Estimates, from a fitted model

For each compound: ML-estimated effective electron mass [m₀]; ML-estimated bulk modulus K [GPa]; ML-estimated thermal conductivity λ [W/m·K]
Tl2Ag3As3O12 0.324 79 1.7
lithium selenide LiSe 0.440 27 1.6
hexagonal rubidium mercury antimonide RbHgSb (P6_3/mmc) 0.0454 23 1.2
C0.88B0.12 0.77 360 340
KLu3CuO6 7.4 130 2.3
manganese monobromide 2.31 23 2.4
cubic Cd1.15Fe0.136In1.564Sn0.15O4 (Fd-3m) 0.249 160 5.0
CaHfH2O4 0.73 90 3.5
Cd1.15Sc0.85In0.85Sn0.15O4 0.297 160 4.9